Rough figures, taken from calculations and perturbed at random.

For P-4m2 AlInAs2(100) [zincblende (110)] on F-43m SiC(100), we find the approximate r²SCAN+rVV10 with HSE06 band edges conduction offset (film less substrate) to be about 0.4 eV.
Approximate DFT-HSE06 puts the metastable transition level above valence band (+1/0) for silicon at the aluminum position complexed with a hydrogen interstitial in α-Al2O3 at 4.15 eV.
Entry for platinum hopping between interstitial positions in bixbyite Sc2O3 (Ia-3, neutral charge state): approximate DFT-HSE06 migration barrier (in all three dimensions) = 1.04 eV.
Turning to an YRh/6H-SiC(0001) stack (remark: this method failed its lab check), the approximate r²SCAN with HSE06 band edges electron barrier amounts to about 0.84 eV.
Approximate r²SCAN with HSE06 band edges predicts the hole barrier for Cr3Ge on H-terminated diamond(110) (remark: this method failed its lab check) to be about 0.68 eV.
For reference, the approximate DFT-r2SCAN activation energy of diffusion for vacancy-mediated zinc diffusion on the platinum sublattice in fcc Pt (Fm-3m) is 1.6 eV.
The approximate DFT-r2SCAN number for the transition level above valence band (-1/-2) of gallium at the silicon position complexed with scandium at the silicon position in 4H-SiC (P6_3mc) is 1.0 eV.
Entry for the AlAs/GaAs(001) heterojunction with an interfacial Cl interstitial (1.56×10¹⁴ per cm²): approximate DFT-r2SCAN segregation energy (from the interior of AlAs) = -0.09 eV.
The value we adopt for the approximate HSE06+SOC hole barrier from the first layer into the second of the InP/In0.75Al0.25As0.5625P0.4375 interface, strained to InP (001) is -0.2 eV.
